Machine-learning estimates, not calculations

We ran surrogate r2SCAN+rVV10 on the hexagonal Zr(10-11)/cubic TmMg(100) interface and found that its work of separation is 2.56 J m-2. When the rhombohedral Ni<sub>3</sub>C(11-23)/hexagonal Ti<sub>5</sub>Si<sub>3</sub>(10-10) interface is calculated with surrogate r2SCAN+rVV10, the work of separation is 5.13 J m-2. When the tetragonal In(101)/rhombohedral CrCl<sub>3</sub>(0001) interface is calculated with surrogate r2SCAN+rVV10 (remark: this method failed a lab check: work of separation), the work of separation is 0.26 J m-2. We ran surrogate r2SCAN+rVV10 on the tetragonal Ti<sub>5</sub>Se<sub>4</sub>(110)/hexagonal Cr<sub>2</sub>AlC(10-10) interface and found that its work of separation is 1.04 J m-2. We ran surrogate r2SCAN+rVV10 on the hexagonal ZrTe(10-10)/tetragonal CuGaSe<sub>2</sub>(110) interface (remark: this method failed a lab check: work of separation) and found that its work of separation is 0.3 J m-2. We ran surrogate r2SCAN+rVV10 on Fd-3m LaPt2(110) on Im-3m V(110) and found that its work of separation is 3.77 J m-2. When the tetragonal Gd<sub>2</sub>BiO<sub>2</sub>(103)/cubic ScRh<sub>3</sub>(100) interface is calculated with surrogate r2SCAN+rVV10, the work of separation is 2.46 J m-2. When the rhombohedral PtCoO<sub>2</sub>(0001)/trigonal Ag<sub>2</sub>F(10-10) interface is calculated with surrogate r2SCAN+rVV10, the work of separation is 2.87 J m-2.